Estimates, from a fitted model

Columns: ML-estimated band gap [electron volts]; ML-estimated thermal conductivity [W/mK]; ML-estimated bulk modulus [gigapascals]; ML-estimated formation enthalpy [eV/atom]
C0.96Rb0.04S2 = 3.92 3.71 5.6 0.17
Ba2.4Ca0.6Mn2O7 (space group Cmc21) = 1.85 1.39 108 -2.7
Sr3PN = 1.31 2.09 56 -1.0
Cs0.97Rb0.03H (space group Fm-3m, No. 225) = 4.23 1.46 8.2 -0.29
Cs1 Eu1 H3 (space group Pm-3m, No. 221) = 2.17 2.55 16.9 -0.52
Ba1 Mg3 S7 Y2 = 3.10 1.41 59 -2.1
EuO0.1S0.9 = 1.55 2.28 62 -2.5
Be0.9Cd0.1S = 4.07 11.5 96 -1.1
Cd2 F4 O3 W1 = 4.43 1.44 81 -2.3
Ca3As0.9Si0.1N = 1.39 2.89 67 -1.2
Fe1.8In0.2S3O12 (space group R-3, No. 148) = 2.67 4.13 45.7 -1.6
Zr0.92Co0.08O2 = 3.68 4.74 190 -3.6
As8 Hg3 K4 S20 Sb2 = 2.06 0.63 21.1 -0.45
Cr1 Li1 O7 V2 = 2.05 2.61 70 -2.4
NaLaSe3 = 1.77 0.92 33.9 -1.6
Ag4 Rb2 Te3 = 1.01 0.305 28.1 -0.54
Cu1.74Ag0.26ZnSnS4 (space group I-4) = 1.48 2.73 69 -0.58
O2 Pt1 Rb2 = 2.05 2.18 64 -1.2
Na0.9Li0.1Cd4As3 = 0.48 1.46 45.0 -0.26
TlRhF6 (space group R-3) = 2.71 1.93 33.7 -1.8
Ga1.96In0.04HgS4 = 2.87 1.49 47.3 -0.72
GeSe0.4S0.6 = 1.39 1.42 38.8 -0.33
Cd0.91Sn0.09S = 2.43 2.99 57 -0.72
K3ZnGa2.5Cu2.5O10 = 1.90 2.63 60 -1.6